Formula	Space group	Case	Theory	Frequency at 90% cumulative lattice thermal conductivity [cm^-1]
Be5CaS6 (beryllium calcium sulfide)	C2/m, no. 12	evaluated at temperature T = 300 K	ML-DFT-r2SCAN	241
KCuHfO3 (potassium copper hafnium oxide)	Cmcm, no. 63	evaluated at temperature T = 300 K	ML-DFT-r2SCAN	243
BaAcCuS3 (barium actinium copper sulfide)	Pnma, no. 62	evaluated at temperature T = 300 K	ML-r²SCAN+rVV10	92
KYO2 (potassium yttrium oxide)	P31m, no. 157	evaluated at temperature T = 300 K	ML-DFT-r2SCAN	200
EuTa7O19	P-6c2	at 300 K	ML-r²SCAN+U	232
Cu2MnSiS4	Pmn2_1, no. 31	evaluated at temperature T = 300 K	ML-DFT-r2SCAN	65.0
Na18NbGaSi3Se3O26	R3m, no. 160	evaluated at temperature T = 300 K	ML-DFT-r2SCAN	172
La2MnInO5	P21	at 300 K	ML-r²SCAN+U	170
Li2CdGeS4	I-42m, no. 121	evaluated at temperature T = 300 K	ML-DFT-r2SCAN	105
LaMnGeO5	Pbam, no. 55	evaluated at temperature T = 300 K	ML-r²SCAN+U	210
Rb2BaTa2O7 (rubidium barium tantalum oxide)	I4/mmm, no. 139	evaluated at temperature T = 300 K	ML-DFT-r2SCAN	277
Mg3MnTe4 (magnesium manganese telluride)	P-4m2, no. 115	evaluated at temperature T = 300 K	ML-r²SCAN+rVV10	69.4